Predictions of a model fitted to DFT for materials that may not exist (not calculations)

At the ML-r2SCAN+rVV10 level, SrCdTeSe (R3m) shows an isotopically pure average lattice thermal conductivity at 300 K (r2SCAN, BTE) of 2.00 W/mK.
According to ML-HSE, SrRhF<sub>5</sub> (C2/c) has an optical permittivity ε<sub>opt</sub> of 2.41.
According to ML-r²SCAN, the (21-30) facet of Li<sub>2</sub>GdScCu<sub>4</sub>P<sub>4</sub> (P6<sub>3</sub>/mmc) has a γ<sub>surf</sub> of 1.14 J m⁻².
At the ML-r²SCAN level, Sr<sub>6</sub>N<sub>3</sub>HCl<sub>2</sub> (P-3m1) shows an estimated band gap of 2.26 eV.
According to ML-r²SCAN, a TcIn/ZrO<sub>2</sub> gate stack (remark: a learned potential made the glass; this method failed a lab check) has a metal gate effective work function of 4.07 eV.
At the ML-r²SCAN level, Ta<sub>6</sub>Ti<sub>3</sub>Al<sub>2</sub>Mo<sub>4</sub>Ir<sub>2</sub>Pd (P4mm) shows a plasma frequency of 3.57 eV.
At the ML-HSE06 with spin–orbit coupling level, the interface of GaAs<sub>0.125</sub>P<sub>0.5625</sub>Sb<sub>0.3125</sub> with AlAsSb (Sb fraction 0.3125) (substrate: GaAs(001)) (remark: this method failed a lab check) shows a valence band offset ΔE<sub>v</sub> (positive if lower in the second layer) of 0.18 eV.
At the ML-r2SCAN+rVV10 level, Ra<sub>4</sub>PbS<sub>5</sub> (I4) shows a CBM effective mass of 0.51 m0.
According to ML-r²SCAN, a largely disordered Tc<sub>3</sub>Sr/HfO<sub>2</sub> gate stack, with 4.5 O/nm² at the interface (remark: a learned potential made the glass; this method failed a lab check) has a metal gate effective work function of 3.59 eV.
According to ML-r2SCAN+rVV10, monolayer GaS on Fe(110) has a work per unit area to rigidly separate the interface of 1.14 J m⁻².
According to ML-r2SCAN+rVV10, Ti(0001) on SrSnO3(001) (orthorhombic perovskite structure) (remark: this method failed a lab check) has a work of separation of 4.57 J m⁻².
At the ML-HSE level, Ta2MoBi6 (C2/m) shows an estimated band gap of 0.00 eV.
At the ML-r2SCAN+rVV10 level, monolayer PtSe2 on AuIn2(111) shows a work per unit area to rigidly separate the interface of 0.58 J m⁻².
At the ML-r2SCAN+rVV10 level, a tetragonal Sn(110)/cubic VFeSb(110) junction (remark: this method failed a lab check) shows a work of separation of 2.15 J m⁻².
According to ML-r²SCAN, CsGa<sub>3</sub>SnSb<sub>2</sub> (Ama2) has a G of 23.1 GPa.
According to ML-r²SCAN, In<sub>5</sub>As<sub>3</sub>S<sub>3</sub> (Pmm2) has a hole effective mass of 0.57 m0.